Rough figures, taken from calculations and perturbed at random

1. alpha-Al2O3 (R-3c), Hf on Al's site next to La on Al's site: approximate HSE06 (remark: Hf_Al–La_Al(+3) may not be converged) thermodynamic +3/+2 level above the valence band 0.04 eV
2. monoclinic HfO2 (P21/c), single Sn atom replacing Hf with Ca at a site normally held by Hf as its nearest neighbour: approximate HSE06 (remark: some electrons of Ca_Hf–Sn_Hf(-4) may be the host's own) thermodynamic charge transition level (-2/-4) from the valence band 4.75 eV
3. hafnon, HfSiO4, Al on Si's site next to B on Si's site: approximate HSE06 (remark: the host may rearrange around Al_Si–B_Si(+1); Al_Si–B_Si can rearrange into a lower defect) transition level above valence band (+1/0) 0.87 eV